Sr₄Zn₃Ga₁₂Cu in C2; ML-r2SCAN; bulk modulus 59 GPa
C₂₈H₂₈Cu₂Br₂N₆S₂ in P1̄, (011̄) surface, from the bulk band edges; ML-r2SCAN+rVV10; ionization energy 4.68 eV
Cr(110)/AlN(112̄0) interface; ML-r2SCAN+rVV10 with HSE06 band edges; electron barrier 2.65 eV
V12Sc3Al in Pmmm; ML-r2SCAN; plasma frequency 1.83 eV
Ba2B10O17 in P-1; ML-r2SCAN (remark: without LO-TO splitting); highest zone-center phonon 1557 cm⁻¹
In0.5625Al0.4375As0.9375Sb0.0625/In0.5625Al0.4375As0.6875Sb0.3125 on InP(001); ML-HSE06 + spin-orbit coupling (remark: this method failed a lab check); electron barrier from the first layer into the second 0.15 eV
MgAl₂Si₂O₈ in C222, (010) surface, from the bulk band edges; ML-HSE06; ionization energy 9.67 eV
monoclinic Ga₂O₃(100)/4H SiC(101̄0) heterointerface, lattice match 3; ML-r2SCAN+rVV10 with HSE06 band edges; valence offset (film less substrate) -2.51 eV
CaGa₂S₃ in C2/m; ML-r2SCAN; shear modulus 23.6 GPa
Pb(001)/B-terminated NbB₂(0001) interface; ML-r2SCAN+rVV10 (remark: this method failed a lab check); work of separation 1.52 J/m²
Ta₂Se/monolayer PdS₂ contact; ML-r2SCAN+rVV10; unrelaxed work of separation 0.33 J/m²
FePdPtAu in P4mm, (001) surface; ML-r2SCAN; work function 4.99 eV